# ML estimates (not simulated directly)

With ML-r2SCAN meta-GGA, we obtain for AlMgCuFe [#99] a resistivity times mean free path of 16 ×10⁻¹⁶ Ω m².

Calculations on Al20In3Zn18As19S20 [#8] with ML-r2SCANh yield a density of 3.9 g/cm³.